# Predictions of a model fitted to DFT for materials that may not exist (not calculations)

crystal & theory & remark & result \\
\hline
amorphous Sb19Te81 & an ML model of a learned potential & - & density 6.07 g/cm³ \\
tetragonal InGaSb$_{2}$(100) [zincblende (110)]/cubic LuNiSb(110) interface & ML-r2SCAN+rVV10 & this method failed a lab check & work of separation 1.86 J/m² \\